A fitted model's guesses for materials that may not exist.

[ML-r2SCAN+rVV10] tetragonal Fr2UBr5Cl [I4mm, tetragonal]: predicted bandgap energy = 1.17 eV
[ML-r2SCAN+U] Li8Mn3Si4O15 [P21]: predicted bandgap energy = 3.41 eV
[ML-r2SCANh] monoclinic K2Ba2OTe2 [Cm, monoclinic]: predicted bandgap energy = 3.22 eV
[ML-DFT-r2SCAN] Ba4Bi2PdGaO12 [R-3]: predicted bandgap energy = 0.00 eV
[ML-DFT-r2SCAN] orthorhombic SrCu2S2 [Fddd, orthorhombic]: predicted bandgap energy = 1.33 eV
[ML-DFT-r2SCAN] orthorhombic CaMg2Ge4 [Immm, orthorhombic]: predicted bandgap energy = 0.00 eV
[ML-r2SCAN+rVV10] Sc8SnSb2Te13 [P1]: predicted bandgap energy = 0.18 eV
[ML-DFT-r2SCAN] MgZr3Co4 [R-3m]: predicted bandgap energy = 0.00 eV